{"compound": "single-layer GaTe contacted by Sb(0001)", "method": "ML-r2SCAN+rVV10 with HSE06 band edges", "remark": "this method failed a lab check", "electron barrier [eV]": 0.5}
{"compound": "single-layer Sb2Te3 contacted by NiSi2(111)", "method": "ML-r2SCAN+rVV10 with HSE06 band edges", "remark": "this method failed a lab check", "electron barrier [eV]": -0.2}